Calculated results with some random noise added

[approximate HSE06] w-AlN, vacancy on the N site beside substitutional Hf on the Al sublattice: 0/-1 thermodynamic level (from VBM) = 4.12 eV
[approximate HSE06] monoclinic HfO2, single Sc atom replacing Hf in the first coordination shell of substitutional Sr on the Hf site (remark: the host may rearrange around Sc_Hf–Sr_Hf(0); the host may rearrange around Sc_Hf–Sr_Hf(-1)): location of ε(0/-1) above the valence band edge = 1.31 eV
[approximate HSE06] monoclinic ZrO2 in P21/c, substitutional N on the O site paired with substitutional Y on the Zr site at nearest-neighbour distance: transition level above valence band (+3/+1) = 1.93 eV